Estimated by a model fitted to DFT

Calculations on a Co2FeAl(110)/SiGe(110) stack with ML-r2SCAN+rVV10 (remark: this method failed a lab check: work of separation) yield a work of separation of 3.2 J/m².